# Neural-network predictions (not simulated directly)

compound, space group, system, functional, remark, result
non-crystalline Ge29S16Se29In26, -, -, ML-r2SCAN+rVV10, a learned potential made the glass, density 5.11 g/cm³
ZnInGaS4, P2_1/m, (0 0 1) surface plane, ML-r2SCAN+rVV10, -, surface energy 0.27 J/m²
K6Pt3Ag3Zn4As10, P-4m2, -, ML-r2SCAN+rVV10, -, shear modulus 23.2 GPa
ScH2Cl, R-3m, -, ML-r2SCAN+rVV10, -, estimated band gap 0.31 eV
Y2HfRh9, P4/mmm, -, ML-r2SCAN meta-GGA, -, plasma frequency 4.99 eV
V2O5 (divanadium pentoxide), Pnma, Mn_V center, "an ML model of the study of a defect (r2SCAN+rVV10, against HSE06's band edges)", further charges may be stable, "defect's formation energy in mid-gap, under the growth that favours it 1.65 eV"
amorphous ZrO2/crystalline Hf3NbC4 interface, -, -, ML-r2SCAN meta-GGA, a learned potential made the glass, unrelaxed work of separation 2.09 J/m²
Rb3BAs2, C2/c, Fe_Rb center, ML-r2SCAN+rVV10 with HSE06 band edges, further charges may be stable, transition level above valence band (+1/0) 0.67 eV
non-crystalline Sb49Ga16Te35, -, -, ML-r2SCAN+rVV10, a learned potential made the glass, density 5.85 g/cm³
ML PtTe2 in contact with Cr (100), -, -, ML-r2SCAN+rVV10 with HSE06 band edges, this method failed a lab check, electron barrier 1.18 eV
Sc3Si5/c-BN (001), -, -, ML-r2SCAN with HSE06 band edges, this method failed a lab check, electron barrier 3.20 eV
NdYB2N4, P1, -, ML-r2SCAN meta-GGA, -, formation energy -1.54 eV per atom